At the ML-r²SCAN+rVV10 shifted to the HSE06 gap level, Rb4HI2Cl in P2/m shows a refractive index in the long-wavelength limit of 1.65.
According to ML-r2SCAN, Sc3Zn in P6_3/mmc has a localised surface plasmon Q factor (−ε1/ε2) for 633 nm light of 0.10.